Within ML-DFT (r2SCAN), ZnO(000$\bar{1}$) covered by PtBi is found to have a γ$_{int}$ of 1.13 J m⁻².